Machine-learning estimates for known or invented materials:

Calculations on W(110) on C(111) (diamond structure) with ML-r2SCAN+rVV10 (remark: this method failed a lab check) yield a work of interfacial separation per unit area of 2.99 J m⁻².

With ML-r2SCAN+rVV10, we obtain for an Au(111)/CoSi(001) (FeSi type) stack (remark: this method failed a lab check) a work of interfacial separation per unit area of 2.49 J m⁻².